Estimated by a model fitted to DFT

With ML-HSE06, we obtain for one Pd atom in place of a host Si atom immediately neighbouring the Mn_i defect in silicon (remark: shallow levels aren't counted) a +2/+1 thermodynamic level (from VBM) of 0.04 eV.
Calculations on the nearest-neighbour pair of one K atom in place of a host Si atom and interstitial Fe in zinc-blende SiGe in F-43m (an ordered alloy) with ML-estimated HSE06 (remark: shallow levels aren't counted) yield a ε(-1/-2) above the valence band maximum of 0.84 eV.
With surrogate HSE, we obtain for a defect pair of Li in an interstitial position and vanadium in an interstitial position in cubic diamond (C) (remark: shallow levels aren't counted) a (+1/0) level relative to the valence band maximum of 3.04 eV.
Calculations on substitutional Mg on the Hf site as a nearest neighbour of a single F interstitial in polar orthorhombic HfO2 in Pca21 with ML-estimated HSE06 (remark: shallow levels aren't counted) yield a -1/-3 thermodynamic level (from VBM) of 1.87 eV.